- V4Ba5O15 (Imm2, No. 44), evaluated at temperature T = 300 K: ML-r2SCAN meta-GGA heat capacity weighted anharmonic linewidth percent of frequency 5.68
- SiSeTe (Ima2, No. 46): ML-r²SCAN+rVV10 and r²SCAN largest longitudinal e 0.05 C/m²
- AsFeSi3 (I4mm, No. 107): ML-r2SCAN meta-GGA vibrational free energy (50 K) 49.2 meV/atom
- CoP (P63/mmc, No. 194): ML-r2SCAN meta-GGA lead of parallel spins over the best other order -1 meV per magnetic atom
- NiFr2H4 (I4/mmm, No. 139): ML-r2SCAN meta-GGA r2SCAN gap without the coupling 1.37 eV
- Rh2MgO4 (Fd-3m, No. 227), evaluated at temperature T = 300 K: ML-r2SCAN meta-GGA lattice thermal diffusivity 21.9 mm²/s
- cubic YSe(100)/zircon-type CaCrO4(101) junction: ML-r²SCAN+rVV10 shortest distance across 2.05 Å
- P4BCS2 (P2/m, No. 10): ML-r2SCAN meta-GGA permittivity at 633 nm (ε1) 8.7